Estimates for ideal, clean interfaces

Calculations on Fd-3m ZrW2(100) on a P6/mmm LaCu2(10-11) substrate with surrogate r²SCAN+rVV10 yield an interfacial work of separation of 3.44 J m⁻².

With surrogate r²SCAN+rVV10, we obtain for P-6m2 NbN(10-10) on a R-3m LiCoO2(0001) substrate (remark: this method failed a lab check: work of separation) an interfacial work of separation of 1.06 J m⁻².

With surrogate r²SCAN+rVV10, we obtain for Fm-3m Au(110) on an I4/mcm Mo2B(001) substrate an interfacial work of separation of 3.56 J m⁻².

Calculations on Pm-3m ScAl3(110) on an I4/mmm Rb2HgO2(101) substrate with surrogate r²SCAN+rVV10 (remark: this method failed a lab check: work of separation) yield an interfacial work of separation of 0.71 J m⁻².

Calculations on P4/mbm Nb3B2(100) on a Pmc21 AlGaN2(010) [wurtzite (10-10)] substrate with surrogate r²SCAN+rVV10 (remark: this method failed a lab check: work of separation) yield an interfacial work of separation of 2.85 J m⁻².

Calculations on Na(110) on BN(0001) (layered boron nitride structure) with surrogate r²SCAN+rVV10 (remark: this method failed its lab check) yield an interfacial work of separation of 0.19 J m⁻².

With surrogate r²SCAN+rVV10, we obtain for I4/mmm MoSi2(001) on a P-3m1 TiTe2(0001) substrate an interfacial work of separation of 0.85 J m⁻².

Calculations on Pm-3m SrHg(100) on an I4/mmm Cs2HgO2(001) substrate with surrogate r²SCAN+rVV10 (remark: this method failed a lab check: work of separation) yield an interfacial work of separation of 0.32 J m⁻².